Properties predicted by machine learning for materials that may not exist (not first-principles results)

ML-r²SCAN on a learned potential's paths predicts that Cuᵢ diffusion in BiCuOSe (space group P4/nmm) (ion charge: 1, path: the easiest) has an E_m of 0.04 eV.
ML-r2SCAN meta-GGA gives MgZnSiO4 (space group Imma) (at 300 K) a lattice thermal conductivity without isotope scattering of 17.4 W/(m K).
ML-r²SCAN+rVV10 with HSE06 band edges predicts that a Bi-on-Se antisite in bismuth selenide Bi₂Se₃ (space group Pnma) (in the growth that favours it most) (remark: further charges may be stable) has a midgap formation energy of 0.80 eV.
ML-r²SCAN with HSE06 band edges predicts that 6H-SiC(0001̄) contacted by Mo₃Ge (remark: this method failed a lab check) has an n-SBH of 1.26 eV.